Estimated by a model fitted to DFT

With ML-predicted r2SCAN+rVV10, we obtain for a Na (110)/LaGaO3 (010) stack (remark: this method failed a lab check: a work of adhesion's change between two substrates) a work of separation W_sep of 2.25 J m-2.
With ML-predicted r2SCAN+rVV10, we obtain for cubic InAs (100) on top of orthorhombic MoO3 (100) a work of separation W_sep of 0.39 J m-2.
With ML-predicted r2SCAN+rVV10, we obtain for cubic Mg2Sn (111) on top of rhombohedral TlBiS2 (0001) a work of separation W_sep of 0.33 J m-2.
Calculations on Cu(001) on Al-ended Ta2AlC(0001) (211 MAX structure) with ML-predicted r2SCAN+rVV10 (remark: this method has passed no lab check, and failed one on pairs that react) yield a work of separation W_sep of 3.57 J m-2.
Calculations on monoclinic YTaO4 (001) on top of orthorhombic NaMgF3 (001) with ML-predicted r2SCAN+rVV10 yield a work of separation W_sep of 1.31 J m-2.
Calculations on a Ni (001)/SnO2-terminated BaSnO3 (001) stack with ML-predicted r2SCAN+rVV10 (remark: this method failed a lab check: a work of adhesion's change between two substrates) yield a work of separation W_sep of 2.27 J m-2.
With ML-predicted r2SCAN+rVV10, we obtain for orthorhombic NiSi (011) on top of monoclinic V2O5 (001) (remark: this method failed a lab check: work of separation) a work of separation W_sep of 1.4 J m-2.
With ML-predicted r2SCAN+rVV10, we obtain for cubic NdMg2 (111) on top of hexagonal Tc (0001) a work of separation W_sep of 3.11 J m-2.
Calculations on a Li (110)/YOF (0001) stack with ML-predicted r2SCAN+rVV10 (remark: this method failed a lab check: a work of adhesion's change between two substrates) yield a work of separation W_sep of 0.69 J m-2.
With ML-predicted r2SCAN+rVV10, we obtain for Im-3m Na(100) on Fm-3m Th(111) a work of separation W_sep of 0.74 J m-2.
With ML-predicted r2SCAN+rVV10, we obtain for Pa-3 PdSb2(100) on Pnma YF3(010) (remark: this method failed a lab check: work of separation) a work of separation W_sep of 0.24 J m-2.
Calculations on cubic ZnS (100) on top of cubic SrTiO3 (110) with ML-predicted r2SCAN+rVV10 yield a work of separation W_sep of 0.73 J m-2.